Nb6SiC3 (P21/m) was studied in ML-r²SCAN, where its states at Fermi level equals 0.41 per eV per atom.